Estimates, from a fitted model

# ML-estimated thermal conductivity [W/m·K]; ML-estimated Debye temperature θ_D [K]; ML-estimated bulk modulus [GPa]
Ba5Sn2As6 1.0, 212, 39.9
SnGa2CdSe6 1.1, 204, 34.3
CaTe4Sb2 1.0, 183, 34.9
S1.08WSe0.92 43, 249, 57
FeTiSb 12, 347, 114
Ba2ScS3FeP 1.4, 288, 56
YCsSe2 1.8, 218, 38.8
LuSb1.17Te0.83 12, 222, 68